# Output of a DFT surrogate (not calculations)

With ML-DFT-r2SCAN, we obtain for VNi₃ [P6₃/mmc, no. 194] a μ0M of 0.029 T.